ML-r2SCAN meta-GGA predicts that monoclinic RuCoMn₄ in P2/m has a reflectance at 450 nm of 58 %.
ML-r2SCAN meta-GGA predicts that MgZr4GaSi4Ru10 in P3m1 has an interconnect figure of merit ρλ of 26 ×10⁻¹⁶ Ω m².